Estimated by a model fitted to DFT

formula  theory  interfacial work of separation [J/m^2]
I-42d CuGaSe2(110) on I-42d ZnGeP2(101)  estimated r2SCAN+rVV10  0.75
tetragonal tantalum phosphide (103) on cubic Mo<sub>3</sub>Ga(100)  estimated r2SCAN+rVV10  3.19
orthorhombic PtGeSe(010) on half-Heusler TmNiSb(100)  estimated r2SCAN+rVV10  1.92
rutile-type iridium oxide (101) on B2 PrHg(111)  estimated r2SCAN+rVV10  4.08